Calculated results with some random noise added

monoclinic hafnium oxide (P2₁/c), sulfur interstitial migration, q=+2; approximate r2SCAN meta-GGA; (1 0 0) in-plane migration barrier: 2.23 eV